Machine-learning estimates, not calculations

{"compound": "PtTe2 (0001)/BaGeF6 (11-20) interface", "method": "surrogate r2SCAN+rVV10", "remark": "this method failed a lab check: work of separation", "work of separation W_sep [J m⁻²]": 0.21}
{"compound": "TaON (111)/InS (100) interface", "method": "surrogate r2SCAN+rVV10", "work of separation W_sep [J m⁻²]": 0.45}
{"compound": "PtGe (001)/LaPd3 (100) interface", "method": "surrogate r2SCAN+rVV10", "work of separation W_sep [J m⁻²]": 3.1}
{"compound": "Ce(001) on Ni2B(112) (CuAl2 structure)", "method": "surrogate r2SCAN+rVV10", "remark": "this method has passed no lab check, and failed one on pairs that react", "work of separation W_sep [J m⁻²]": 3.91}